Properties predicted by machine learning for materials that may not exist:

ML-r2SCAN with HSE06 band edges run on V₃Pt/4H-SiC(0001) metal-semiconductor junction (remark: this method failed a lab check) finished: electron barrier = 1.06 eV
ML-r2SCAN with HSE06 band edges run on TiCu2Al on GaSb(001) (remark: this method failed a lab check) finished: electron barrier = 0.25 eV
ML-r2SCAN with HSE06 band edges run on Mg5Ga2 on β-Ga2O3(-201) (remark: this method failed a lab check) finished: electron barrier = -0.25 eV
ML-r2SCAN with HSE06 band edges run on BeCu/4H-SiC(0001̄) metal-semiconductor junction (remark: this method failed a lab check) finished: electron barrier = 2.00 eV
ML-r2SCAN with HSE06 band edges run on VRh/β-Ga₂O₃(010) metal-semiconductor junction (remark: this method failed a lab check) finished: electron barrier = 0.32 eV
ML-r2SCAN with HSE06 band edges run on Cu2Sb on β-Ga2O3(001) (remark: this method failed a lab check) finished: electron barrier = 1.07 eV
ML-r2SCAN with HSE06 band edges run on TaCo₂Ga/4H-SiC(0001̄) metal-semiconductor junction (remark: this method failed a lab check) finished: electron barrier = 1.29 eV
ML-r2SCAN with HSE06 band edges run on Zr₂Pd/GaN(101̄0) metal-semiconductor junction (remark: this method failed a lab check) finished: electron barrier = 0.70 eV
ML-r2SCAN with HSE06 band edges run on RuAl/InAs(100) metal-semiconductor junction (remark: this method failed a lab check) finished: electron barrier = -0.33 eV
ML-r2SCAN with HSE06 band edges run on MoIr3 on β-Ga2O3(010) (remark: this method failed a lab check) finished: electron barrier = 0.77 eV
ML-r2SCAN with HSE06 band edges run on RhPb/CdSe(0001̄) metal-semiconductor junction (remark: this method failed a lab check) finished: electron barrier = 0.19 eV
ML-r2SCAN with HSE06 band edges run on V2C on AlGaN2(0001) (remark: this method failed a lab check) finished: electron barrier = 1.03 eV
ML-r2SCAN with HSE06 band edges run on ScZn12 on Si(111), with segregated Be (remark: this method failed a lab check) finished: electron barrier = 0.47 eV
ML-r2SCAN with HSE06 band edges run on VRh₃/AlSb(001) metal-semiconductor junction (remark: this method failed a lab check) finished: electron barrier = 1.12 eV
ML-r2SCAN with HSE06 band edges run on GdSi₂/InGaP₂(001) metal-semiconductor junction (remark: this method failed a lab check; 4f levels left out) finished: electron barrier = 0.73 eV
ML-r2SCAN with HSE06 band edges run on PtSn₄/diamond(111) metal-semiconductor junction (remark: this method failed a lab check) finished: electron barrier = 4.18 eV
ML-r2SCAN with HSE06 band edges run on YPb₃/GaSb(100) metal-semiconductor junction (remark: this method failed a lab check) finished: electron barrier = 0.09 eV
ML-r2SCAN with HSE06 band edges run on NiB/SiGe(100) metal-semiconductor junction (remark: this method failed a lab check) finished: electron barrier = 0.70 eV
ML-r2SCAN with HSE06 band edges run on Nb3Os on α-Ga2O3(0001) (remark: this method failed a lab check) finished: electron barrier = 0.35 eV
ML-r2SCAN with HSE06 band edges run on LaRh2 on InAlP2(110) (remark: this method failed a lab check) finished: electron barrier = 1.01 eV
ML-r2SCAN with HSE06 band edges run on LaNi₃/AlGaAs₂(001) metal-semiconductor junction (remark: this method failed a lab check) finished: electron barrier = 0.53 eV
ML-r2SCAN with HSE06 band edges run on Ti₃Sb/β-Ga₂O₃(001) metal-semiconductor junction (remark: this method failed a lab check) finished: electron barrier = -0.15 eV
ML-r2SCAN with HSE06 band edges run on LaPd5 on CdTe(001) (remark: this method failed a lab check) finished: electron barrier = 0.20 eV
ML-r2SCAN with HSE06 band edges run on YZn₁₂/AlGaN₂(0001) metal-semiconductor junction (remark: this method failed a lab check) finished: electron barrier = 1.86 eV